Estimates, from a fitted model

For each compound: ML-estimated elastic stiffness c_11 [GPa]; ML-estimated energy of formation [eV/atom]
Cu-Ni compound Cu0.2Ni0.8 = 249 -0.02
rubidium platinum palladium iodide (Rb2Pt0.7Pd0.3I6) = 19.8 -0.86
Ta-W compound Ta0.86W0.14 = 298 -0.03
TiC0.8736Si0.0364 = 481 -0.97
Fe2.0475Bi0.8775Ca0.081Mg0.069Al1.9Si3O12 = 296 -2.70
Ta3H5O10 = 198 -2.22
PSb = 121 -0.04
Pt0.48Fe0.52 = 350 -0.23
Ag-Au compound Ag0.93Au0.07 = 135 -0.01
cadmium zinc fluoride (Cd0.95Zn0.05F2) = 175 -2.43
potassium scandium selenide (K4ScSe6) = 37.2 -1.28
Fe0.4Co0.6 = 238 -0.10
zirconium bismuth oxide (ZrBi2O5) = 140 -2.17
Eu6In5CoAs2P8 = 107 -0.91
europium iridium nitride (EuIr0.8N1.2) = 220 -0.88
cesium tantalum fluoride (Cs3TaF8) = 35.5 -3.36
Ba3CdNiWO8 = 193 -2.49
samarium neodymium carbide (Sm0.25Nd0.75C0.94) (Fm-3m) = 163 -0.44
YSi2Pd5 = 209 -0.90
Cu-Rh compound Cu0.7Rh0.3 = 234 0.01
SrAl2IF7 = 96 -3.60
iron telluride (Fe0.48Te0.52) = 65 -0.13
GeN = 135 -0.18
NiVCo = 272 -0.15